These calculated values have been blurred a little, so none is exact

formula	space group	case	functional	remark	result
2H-WS2	-	Ta_W-Va_S	approximate hybrid DFT (HSE06)	-	binding energy Eb for EF at midgap (positive if bound) 0.2 eV
o-HfO2	Pca21, No. 29	Mg_Hf-Va_O	approximate hybrid DFT (HSE06)	the host may rearrange around Mg_Hf–v_O(+2); the host may rearrange around Mg_Hf(0)	binding energy Eb for (Mg_Hf-Va_O)•• formed from Mg_Hf× + Va_O•• (positive if bound) 1.57 eV
4H-SiC	P63mc, No. 186	Sc_Si-C_i	approximate hybrid DFT (HSE06)	-	binding energy Eb for (Sc_Si-C_i)′ formed from Sc_Si′ + C_i× (positive if bound) 0.68 eV
zinc blende GaAs	F-43m, No. 216	N_As-Li_i	approximate hybrid DFT (HSE06)	-	binding energy Eb for EF at the VBM (positive if bound) -0.19 eV
2H-MoS2	-	N_S-O_S	approximate hybrid DFT (HSE06)	N_S–O_S(0) has its parts in two layers	binding energy Eb for neutral defects (positive if bound) 0.23 eV
Cu2O	Pn-3m	Na on Cu's site next to interstitial H	approximate hybrid DFT (HSE06)	-	binding energy Eb for (Na_Cu-H_i)• formed from Na_Cu× + H_i• (positive if bound) 0.05 eV
diamond-cubic Ge	Fd-3m	Sb on Ge's site next to interstitial F	approximate hybrid DFT (HSE06)	-	binding energy Eb for neutral defects (positive if bound) 0.54 eV
wurtzite ZnO	-	Ag_Zn-Li_Zn	approximate hybrid DFT (HSE06)	Li_Zn probably holds its hole too weakly here	binding energy Eb for (Ag_Zn-Li_Zn)′′ formed from Ag_Zn′ + Li_Zn′ (positive if bound) -0.53 eV
cubic diamond (C)	-	Va_C-Va_C	approximate hybrid DFT (HSE06)	-	binding energy Eb for (Va_C-Va_C)• formed from Va_C× + Va_C• (positive if bound) 3.78 eV
rutile SnO2	-	Ga_Sn-Ta_Sn	approximate hybrid DFT (HSE06)	-	binding energy Eb for neutral defects (positive if bound) 2.69 eV
α-Al2O3	-	Ca_Al-Va_Al	approximate hybrid DFT (HSE06)	Ca_Al–v_Al(0) can rearrange into a lower defect; Ca_Al–v_Al can rearrange into a lower defect; v_Al can rearrange into a lower defect	binding energy Eb for neutral defects (positive if bound) 1.1 eV
cubic Sc2O3	Ia-3	Si on Sc's site next to interstitial H	approximate hybrid DFT (HSE06)	-	binding energy Eb for (Si_Sc-H_i)′′ formed from Si_Sc′ + H_i′ (positive if bound) -0.43 eV
zinc blende GaP	-	Va_Ga-Va_P	approximate hybrid DFT (HSE06)	v_Ga can rearrange into a lower defect; v_P can rearrange into a lower defect	binding energy Eb for neutral defects (positive if bound) 2.86 eV
monoclinic Ga2O3	-	Hf_Ga-Ti_Ga	approximate hybrid DFT (HSE06)	-	binding energy Eb for (Hf_Ga-Ti_Ga)•• formed from Hf_Ga• + Ti_Ga• (positive if bound) -0.58 eV
zinc blende InP	F-43m, No. 216	Be_In-Mg_In	approximate hybrid DFT (HSE06)	-	binding energy Eb for EF at midgap (positive if bound) -0.08 eV
wurtzite AlN	P63mc	Ca on Al's site next to Sc on Al's site	approximate hybrid DFT (HSE06)	-	binding energy Eb for (Ca_Al-Sc_Al)• formed from Ca_Al• + Sc_Al× (positive if bound) 0.29 eV
zinc blende Si0.5Ge0.5	-	Sb_Si-F_i, an ordered alloy	approximate hybrid DFT (HSE06)	F_i can rearrange into a lower defect	binding energy Eb for (Sb_Si-F_i)× formed from Sb_Si• + F_i′ (positive if bound) 0.22 eV
alpha-quartz SiO2	P3221	N on O's site next to Sn on Si's site	approximate hybrid DFT (HSE06)	-	binding energy Eb for (N_O-Sn_Si)× formed from N_O× + Sn_Si× (positive if bound) 0.15 eV
α-GaN	-	Ca_Ga-S_N	approximate hybrid DFT (HSE06)	-	binding energy Eb for EF at midgap (positive if bound) 0.38 eV
ordered Hf0.5Zr0.5O2	Pc, No. 7	F_O-N_O, an ordered alloy	approximate hybrid DFT (HSE06)	-	binding energy Eb for (F_O-N_O)′′ formed from F_O′ + N_O′ (positive if bound) 0.32 eV
monoclinic ZrO2	P21/c	Hf on Zr's site next to Y on Zr's site	approximate hybrid DFT (HSE06)	the host may rearrange around Y_Zr(+1)	binding energy Eb for Fermi level at the host's own trapped hole's level (positive if bound) 0.04 eV
A-type La2O3	-	Si_La-Va_O	approximate hybrid DFT (HSE06)	-	binding energy Eb for (Si_La-Va_O)•• formed from Si_La• + Va_O• (positive if bound) 0.27 eV
diamond cubic Si	Fd-3m, No. 227	Bi_Si-C_i	approximate hybrid DFT (HSE06)	the host may rearrange around Bi_Si–C_i(0)	binding energy Eb for (Bi_Si-C_i)× formed from Bi_Si• + C_i′ (positive if bound) 0.85 eV
cubic Y2O3	-	Ge_Y-Zr_Y	approximate hybrid DFT (HSE06)	-	binding energy Eb for (Ge_Y-Zr_Y)•• formed from Ge_Y• + Zr_Y• (positive if bound) -0.38 eV
Ga1 In1 O4 Zn1	P2/m, No. 10	W_In-Va_In, an ordered alloy	approximate hybrid DFT (HSE06)	W_In(+3) may not be converged	binding energy Eb for (W_In-Va_In)× formed from W_In••• + Va_In′′′ (positive if bound) 3.95 eV
zinc blende CdTe	-	In_Cd-Va_Te	approximate hybrid DFT (HSE06)	-	binding energy Eb for neutral defects (positive if bound) 0.16 eV
bixbyite In2O3	Ia-3	F on O's site next to F on O's site	approximate hybrid DFT (HSE06)	-	binding energy Eb for neutral defects (positive if bound) -0.66 eV
zinc blende AlAs	-	O_As-Va_As	approximate hybrid DFT (HSE06)	the host may rearrange around O_As–v_As(+2); O_As–v_As can rearrange into a lower defect	binding energy Eb for (O_As-Va_As)•• formed from O_As• + Va_As• (positive if bound) 0.27 eV
Si2N2O	Cmc21	vacancy of O next to interstitial H	approximate hybrid DFT (HSE06)	-	binding energy Eb for (Va_O-H_i)′′ formed from Va_O′ + H_i′ (positive if bound) 0.43 eV
alpha-quartz GeO2	P3121, No. 152	Hf_Ge-P_Ge	approximate hybrid DFT (HSE06)	-	binding energy Eb for (Hf_Ge-P_Ge)• formed from Hf_Ge× + P_Ge• (positive if bound) 0.79 eV
α-SnO	-	In_Sn-Va_O	approximate hybrid DFT (HSE06)	-	binding energy Eb for (In_Sn-Va_O)• formed from In_Sn′ + Va_O•• (positive if bound) 0.41 eV
zinc-blende ZnS	F-43m	vacancy of Zn next to interstitial H	approximate hybrid DFT (HSE06)	-	binding energy Eb for neutral defects (positive if bound) 3.31 eV